{"compound": "Al5C3N", "space_group": "P6_3/mmc, No. 194", "system": "P atom occupying a C lattice site, in the growth regime where the defect forms most readily", "method": "ML-r2SCAN with HSE06 band edges", "remark": "further charges may be stable", "defect formation energy at mid-gap [eV]": 0.93}